Every entry in this file is a machine-learned estimate of what the listed functional would return, not a calculated or measured result. Some random noise has been added.

For a single S atom replacing Ge where a-Ga2O3 meets germanium(001) (remark: an idealized interface; a learned potential made the glass), we find the ML-r²SCAN interfacial dopant segregation energy to be -1.5 eV.
According to ML-HSE06, the binding energy (positive if they attract) (between neutral defects) for the P–Fe complex (PGe–FeGe) in zinc blende SiGe (ordered alloy) equals 1.7 eV.
When N on As's site next to Si on Ga's site in zinc-blende GaAs (F-43m) is treated with ML-HSE06, the binding energy (positive if they attract) (between neutral defects) is about 0.5 eV.
Density functional theory with ML-HSE06 puts the association energy (energy released on pairing) for neutral pair from neutral constituents for a silver–lithium defect pair (Ag(Zn)–Li(Zn)) in ZnO (zinc oxide) at 0.4 eV.
Next is a defect pair of interstitial vanadium and interstitial W in diamond cubic silicon (Fd-3m), where ML-HSE06 puts the binding energy E_b (neutral defects, energy released on pairing) at 0.9 eV.
Checked the ML-r2SCAN+rVV10 relaxed separation work (lower of the values for leaving the impurity on the film or on the substrate) for the tantalum(110)/yttrium oxyfluoride (0001) interface after the addition of H impurities at 8.1e14 cm⁻² (remark: this method failed a lab check: a work of adhesion's change between two substrates) and got 0.5 J/m².
In ML-HSE06, the interstitial trapping energy (energy before capture minus energy after, neutral charge states throughout) associated with the Ni_i defect bound to the vacancy-centred SV cluster in germanium is 2.71 eV.
The ML-r²SCAN number for the interface segregation energy (referenced to the dopant inside the semiconductor, negative if the best interface site attracts it) of Cu at an interstitial site where rhenium meets silicon(110) (remark: an idealized interface) is -1.5 eV.
